Machine-learning estimates, not calculations

[ML-estimated r2SCAN+rVV10] trigonal tantalum hemicarbide (0001) grown on cubic scandium dodecaboride (110): work of separation = 5 J/m²
[ML-estimated r2SCAN+rVV10] hexagonal molybdenum disulfide (0001) grown on hexagonal gallium(II) sulfide (0001): work of separation = 0.3 J/m²
[ML-estimated r2SCAN+rVV10] C2/m CoGe(110) on P4/mmm FePt(001): work of separation = 3.9 J/m²
[ML-estimated r2SCAN+rVV10] monoclinic hafnium trisulfide (001) grown on rhombohedral barium hexafluorostannate (11-20): work of separation = 0.3 J/m²
[ML-estimated r2SCAN+rVV10] cubic scandium dodecaboride (100) grown on α-ZnAl2S4(100) (remark: this method failed a lab check: work of separation): work of separation = 1.2 J/m²
[ML-estimated r2SCAN+rVV10] hexagonal ruthenium(10-11) grown on α-MoB(001): work of separation = 5.4 J/m²
[ML-estimated r2SCAN+rVV10] cubic MgAg(110) grown on spinel silver molybdate (110) (remark: this method failed a lab check: work of separation): work of separation = 2.1 J/m²
[ML-estimated r2SCAN+rVV10] hexagonal holmium(0001) grown on cubic Cu3Au(100): work of separation = 3.3 J/m²
[ML-estimated r2SCAN+rVV10] cubic zinc aluminate (100) grown on orthorhombic calcium zirconate (010): work of separation = 2.6 J/m²
[ML-estimated r2SCAN+rVV10] Pm-3m TaIr3(110) on Cmcm ScSi(010): work of separation = 5.2 J/m²
[ML-estimated r2SCAN+rVV10] silver(111)/magnesium tungstate (−111) stack (remark: this method failed a lab check: a work of adhesion's change between two substrates): work of separation = 0.5 J/m²
[ML-estimated r2SCAN+rVV10] P4/mmm CoPt(100) on Fm-3m TiN(100): work of separation = 2.9 J/m²
[ML-estimated r2SCAN+rVV10] L12 HfIr3(100) grown on rhombohedral bismuth(0001): work of separation = 2.7 J/m²
[ML-estimated r2SCAN+rVV10] Pm-3m FeCo(110) on P63/mmc Ru2B3(10-11): work of separation = 4.7 J/m²
[ML-estimated r2SCAN+rVV10] L12 NbIr3(111) grown on tetragonal tin dioxide (101) (remark: this method failed a lab check: work of separation): work of separation = 3 J/m²
[ML-estimated r2SCAN+rVV10] orthorhombic calcium sulfate (010) grown on tetragonal NaMgAs(001): work of separation = 0.3 J/m²
[ML-estimated r2SCAN+rVV10] hexagonal LiPd(0001) grown on monoclinic Pt3Si(110): work of separation = 3.4 J/m²
[ML-estimated r2SCAN+rVV10] Fm-3m NaF(100) on Pnma PbBr2(100): work of separation = 0.2 J/m²
[ML-estimated r2SCAN+rVV10] Th3P4-type Th3Sb4(110) grown on tetragonal Ca4As2O(001): work of separation = 0.9 J/m²
[ML-estimated r2SCAN+rVV10] MAX-phase Ti2AlN(0001) grown on hexagonal iron monostannide (0001): work of separation = 4.5 J/m²
[ML-estimated r2SCAN+rVV10] beryllium(0001)/molybdenum mononitride (0001) stack (remark: this method has passed no lab check, and failed one on pairs that react): work of separation = 3.7 J/m²
[ML-estimated r2SCAN+rVV10] cubic ScPt3(110) grown on bcc molybdenum(111): work of separation = 5.2 J/m²
[ML-estimated r2SCAN+rVV10] orthorhombic diniobium carbide (100) grown on hexagonal dihafnium sulfide (10-12): work of separation = 3.5 J/m²
[ML-estimated r2SCAN+rVV10] cubic cobalt aluminide (110) grown on orthorhombic sodium pentasulfide (110) (remark: this method failed a lab check: work of separation): work of separation = 2 J/m²
[ML-estimated r2SCAN+rVV10] P63mc MoN(11-20) on I41/amd YSi2(103): work of separation = 2.5 J/m²
[ML-estimated r2SCAN+rVV10] hexagonal holmium(0001) grown on rhombohedral Ba3Nb2O8(0001) (remark: this method failed a lab check: work of separation): work of separation = 1.2 J/m²
[ML-estimated r2SCAN+rVV10] orthorhombic SrSn(010) grown on hexagonal cadmium sulfide (10-10) (remark: this method failed a lab check: work of separation): work of separation = 0.8 J/m²
[ML-estimated r2SCAN+rVV10] orthorhombic Ru4Si3(001) grown on tetragonal barium peroxide (001) (remark: this method failed a lab check: work of separation): work of separation = 1.7 J/m²
[ML-estimated r2SCAN+rVV10] trigonal V6C5(0001) grown on tetragonal FeNi(001): work of separation = 5.4 J/m²
[ML-estimated r2SCAN+rVV10] Fm-3m SrSe(100) on Pnma YF3(010): work of separation = 0.5 J/m²
[ML-estimated r2SCAN+rVV10] rutile iridium oxide (110) grown on cubic copper(I) chloride (110) (remark: this method failed a lab check: work of separation): work of separation = 1.2 J/m²
[ML-estimated r2SCAN+rVV10] hexagonal tungsten carbide (10-10) grown on orthorhombic strontium zirconate (010) (remark: this method failed a lab check: work of separation): work of separation = 1.5 J/m²